Surrogate-model predictions for real and hypothetical materials (not calculations)

| Crystal | Symmetry | Method | High-frequency dielectric constant |
|---|---|---|---|
| Be<sub>3</sub>Mo<sub>2</sub>S<sub>4</sub>O<sub>18</sub>F<sub>6</sub> | P2<sub>1</sub>/c, #14 | ML-HSE06 | 2.44 |